The standard ML-estimated φ of Ca1 Cu1 F1 Te1 is 4.24 electronvolts.